Machine-learning estimates, not calculations

With surrogate r2SCAN, we obtain for oxygen-vacancy-assisted migration of oxygen-site sulfur in ZrO2 (P4_2/nmc) (tetragonal, neutral charge state) a migration barrier of 2.69 eV.
With ML-estimated r2SCAN, we obtain for Ni migration by the interstitial mechanism in InP (F-43m) (zinc-blende, charge 0) a migration barrier of 0.74 eV.
With surrogate HSE06, we obtain for the Cl_{i}-O_{C} complex in C (Fd-3m) a complex binding energy (positive means attraction) for neutral defects of 4.46 eV.
Calculations on Fe_{i} diffusion in SnO (P4/nmm) (tetragonal, 2+ charge state) with surrogate HSE06 yield a migration barrier of 0.59 eV.
Calculations on Mo on In's site next to a vacancy of O in bixbyite In2O3 (Ia-3) with surrogate HSE06 yield a complex binding energy (positive means attraction) for Mo_{In}^• + V_{O}^• -> (Mo_{In}–V_{O})^•• of -0.07 eV.
Calculations on the O_{S}-F_{S} complex in cubic ZnS with ML-predicted HSE06 yield a complex binding energy (positive means attraction) for F_{S}^• + O_{S}^× -> (F_{S}–O_{S})^• of 0.26 eV.
Calculations on the Ga_{La}-B_{La} complex in rhombohedral LaAlO3 with surrogate HSE06 (remark: shallow levels aren't counted) yield an ε(4-/2-) − Ev of 4.73 eV.
Calculations on the V_{In}-P_{O} complex in InGaZnO4 (P2/m) (atomically ordered alloy) with ML-predicted HSE06 yield a complex binding energy (positive means attraction) for neutral defects of 5.39 eV.
With ML-HSE06, we obtain for Ti on Mo's site next to interstitial Fe in 2H-MoS2 (P63/mmc) a complex binding energy (positive means attraction) for Ti_{Mo}′ + Fe_{i}^•• -> (Ti_{Mo}–Fe_{i})^• of 1.34 eV.
With ML-estimated HSE06, we obtain for Fe migration by the interstitial mechanism in ZnTe (F-43m) (zinc-blende, charge 0) a migration barrier of 0.51 eV.
Calculations on the Te_{C}-S_{C} complex in 4H-SiC (P6_3mc) with ML-estimated HSE06 yield a complex binding energy (positive means attraction) for neutral defects of 0.2 eV.
With surrogate HSE06, we obtain for the Si_{Zr}-C_{Hf} complex in ordered Hf0.5Zr0.5O2 (Pc) (atomically ordered alloy) a complex binding energy (positive means attraction) for C_{Hf}^• + Si_{Zr}^• -> (C_{Hf}–Si_{Zr})^•• of 1.09 eV.